Approximate values: calculated results with some random noise added.

Q: What is the approximate hybrid DFT (HSE06) E(0/1+) - E_VBM for a nearest-neighbor La_Hf–V_O pair in HfZrO4 (Pc, #7, ordered alloy structure)? A: about 4.44 eV.
Entry for the Cu Σ3(112) CSL boundary with C solute in interstitial void no. 1 (2-fold simulation cell): approximate r2SCAN (Ansatz, relaxing) grain boundary segregation energy per defect = -1.21 eV.
In the approximate DFT (r2SCAN) description of H as an interstitial at the interface of Si0.5Ge0.5 on Si(110) (1.19×10¹⁴ per cm²) (remark: the alloy is an ordered stand-in), the energy of an interstitial at the interface relative to the main interface site is -0.03 eV.
This section concerns interfacial C occupying As or P lattice sites in the In0.5Al0.5As/InP(001) heterostructure (at a coverage of 0.72 × 10¹⁴ atoms cm⁻²), whose interface segregation energy with respect to a bulk-like site in In0.5Al0.5As in approximate DFT (r2SCAN) is about 0.1 eV.
Approximate DFT (r2SCAN) predicts the grain-boundary segregation free energy ΔG_seg for I solute in Ti at 500 K to be -0.25 eV.
For substitutional Te on Ge or Si sites at the Si0.5Ge0.5/Si(111) interface (at a coverage of 1.95 × 10¹⁴ atoms cm⁻²) (remark: the alloy is an ordered stand-in), the approximate DFT (r2SCAN) segregation energy from bulk Si is about -0.11 eV.
In the approximate DFT (r2SCAN) description of Si migration by the vacancy mechanism in Ag (Fm-3m, fcc, on Ag's site, paired with a vacancy of Ag), the vacancy formation energy is 0.0 eV.
According to approximate hybrid DFT (HSE06), the E(0/1+) - E_VBM for a nearest-neighbor Mn_Ga–F_i pair in GaN (remark: Mn_Ga–F_i can rearrange into a lower defect) equals 0.33 eV.
Approximate r2SCAN (Ansatz, mesh ang: 32) | a Σ27(115) grain boundary in Co with O in hole 1 | grain boundary segregation energy per defect | about -0.89 eV
Approximate DFT (r2SCAN) | Sn migration by the interstitial mechanism in GaSb (F-43m, zinc-blende, charge +2) | migration barrier in all three dimensions | about 1.72 eV
As for diffusion of niobium-site indium via niobium vacancies in Nb, the Arrhenius activation energy for diffusion with approximate DFT (r2SCAN) comes out at 3.05 eV.
The approximate HSE06 + SOC data give the change in electron Schottky barrier height for Ga-doped a-Ti0.50(Si,Ge)0.50/Si0.5Ge0.5 contact sample 4 (dopant on Si site 1, plane 2, coordination: 3 Ge + 1 Si) as 0.19 eV.
In this work, the CBO (In0.25Al0.375Ga0.375As relative to Al0.625Ga0.375As0.5Sb0.5) for Al0.625Ga0.375As0.5Sb0.5/In0.25Al0.375Ga0.375As, (001) orientation, at the in-plane lattice constant of InP at the approximate HSE06 + SOC level is about -0.75 eV.
